Estimated by a model fitted to DFT

formula	functional	work of separation [J/m²]
Mo3Si(110) (Pm-3n) grown on Na(110) (Im-3m)	ML-r²SCAN+rVV10	1.5